Predictions of a model fitted to DFT for materials that may not exist (not first-principles results).

We ran ML-DFT-r2SCAN on the (011) surface of Hf2V2BiSb3O15 (P21/c) and found that its E_vac − E_VBM is 6.02 eV.
When CsTl(SH)2 (I4/m) is calculated with ML-DFT-HSE06, the estimated E_gap is 2.88 eV.
We ran ML-r2SCAN+rVV10, without spin-orbit coupling, averaged at 300 K, over all directions on Y2TeSe2 (Immm) and found that its average hole effective mass is 0.53 m₀.
We ran ML-DFT-r2SCAN on Li in Ag at 700 K and found that its free energy of solute segregation to grain boundaries is -0.09 eV.